AgSrSeF in P21, monoclinic
functional: ML-r2SCAN and HSE06
static k value: 12.6